Estimated by a model fitted to DFT

crystal  case  method  result
SiC  interstitial Cu in charge state +2, 4H  ML-predicted r2SCAN  hopping barrier for long-range diffusion 1.73 eV
θ-Al2O3  interstitially diffusing S in the +2 charge state  ML-r2SCAN  migration energy 0.84 eV